Surrogate-model predictions

## wurtzite ZnO [P63mc], Ga on Zn's site next to Mg on Zn's site
ML-DFT-HSE06 results
binding energy (positive if they attract) (Ga_Zn(+1) + Mg_Zn(0) → Ga_Zn–Mg_Zn(+1)): -0.02 eV

## AlN, V(N)–Na(Al)
ML-DFT-HSE06 results
binding energy (positive if they attract) (Na_Al(-1) + v_N(+1) → Na_Al–v_N(0)): 3.02 eV